ML-DFT-r2SCAN predicts that amorphous Si-Al-O-N (cation ratio Si:Al = 51:49, N/(N+O) = 0.28) (remark: a learned potential made the glass) has a formation energy of -2.41 eV atom⁻¹.